Rough figures, taken from calculations and perturbed at random

| compound | space group | case | theory | remark | result |
|---|---|---|---|---|---|
| monoclinic HfO2 | - | Sc_Hf substitution beside sulfur substituting for oxygen | approximate HSE06 | a level of S_O–Sc_Hf may be missing | association energy for S_O(0) + Sc_Hf(-1) → S_O–Sc_Hf(-1) -0.03 eV |
| 4H-SiC | - | C vacancy paired with the H interstitial at nearest-neighbour distance | approximate HSE06 | - | binding energy (positive if they attract) (v_C(+2) + H_i(+1) → v_C–H_i(+3)) 0.49 eV |
| α-Al2O3 | R-3c | C_O-Ga_Al complex | approximate HSE06 | - | binding energy in the neutral charge state 0.49 eV |